Output of a DFT surrogate for materials that may not exist (not calculations):

- Ba10VTe26 [Cmmm, #65], neutral point defect v_Ba, barium chemical potential at its upper limit: ML-r²SCAN+rVV10 ΔEf 5.69 eV
- Mg2In2Se5 [P-3m1, #164], neutral point defect V_Se, selenium chemical potential at its upper limit: ML-r²SCAN+rVV10 ΔEf 1.54 eV
- ordered In2.5Al0.5O2 [P2/m, #10], neutral point defect V_O, oxygen chemical potential at its upper limit: ML-DFT-r2SCAN ΔEf 4.34 eV
- Ag2Sr(CO3)2 [R-3], neutral O vacancy, O-rich: ML-DFT-HSE06 ΔEf 3.69 eV
- Sr3Sc2Si3O12 [Ia-3d], neutral Sc vacancy, Sc-rich: ML-DFT-r2SCAN ΔEf 15.50 eV
- CoPd3Ge4 [Pm, #6], neutral point defect V_Co, cobalt chemical potential at its upper limit: ML-DFT-r2SCAN ΔEf 0.94 eV
- Cs2ZnPo2 [Ibam], neutral Cs vacancy, Cs-rich: ML-r²SCAN+rVV10 ΔEf 2.91 eV
- NiSr4O5 [C2/m, #12], neutral point defect V_Sr, strontium chemical potential at its upper limit: ML-DFT-r2SCAN ΔEf 6.78 eV